Machine-learning estimates, not calculations

Fm-3m BaF2(110) on F-43m TaRuSb(110) by surrogate r2SCAN+rVV10 → W<sub>sep</sub> 1.2 J m-2
Ti<sub>2</sub>O(01-11) on top of Ta<sub>3</sub>B<sub>2</sub>(100) by surrogate r2SCAN+rVV10 → W<sub>sep</sub> 3.7 J m-2
BaNbO<sub>3</sub>(111) on top of WS<sub>2</sub>(0001) by surrogate r2SCAN+rVV10 (remark: this method failed a lab check: work of separation) → W<sub>sep</sub> 1.4 J m-2
NbTe<sub>2</sub>(20-1) on top of V<sub>2</sub>MoO<sub>8</sub>(010) by surrogate r2SCAN+rVV10 (remark: this method failed a lab check: work of separation) → W<sub>sep</sub> 0.4 J m-2
Pm-3m TmAu(111) on P63/mmc Hf(10-11) by surrogate r2SCAN+rVV10 → W<sub>sep</sub> 3 J m-2
N-terminated Ta<sub>2</sub>N(0001) (ε-Fe2N structure) with a La(111) overlayer by surrogate r2SCAN+rVV10 (remark: this method has passed no lab check, and failed one on pairs that react) → W<sub>sep</sub> 3.1 J m-2
P63/mmc Mg(0001) on Fm-3m Pt(111) by surrogate r2SCAN+rVV10 → W<sub>sep</sub> 3.8 J m-2
CaTi<sub>2</sub>O<sub>4</sub>(001) on top of Na(110) by surrogate r2SCAN+rVV10 → W<sub>sep</sub> 0.6 J m-2
Fm-3m Li3Sb(111) on F-43m BeTe(111)B by surrogate r2SCAN+rVV10 → W<sub>sep</sub> 0.9 J m-2
Nb<sub>5</sub>Te<sub>4</sub>(110) on top of NdHg(100) by surrogate r2SCAN+rVV10 → W<sub>sep</sub> 1.8 J m-2
Fm-3m Co2MnGa(110) on Fm-3m LaH2(111) by surrogate r2SCAN+rVV10 → W<sub>sep</sub> 2.2 J m-2
Zr(0001) on ZrO2-ended BaZrO3(001) (cubic perovskite structure) by surrogate r2SCAN+rVV10 (remark: this method failed a lab check: a work of adhesion's change between two substrates) → W<sub>sep</sub> 1.9 J m-2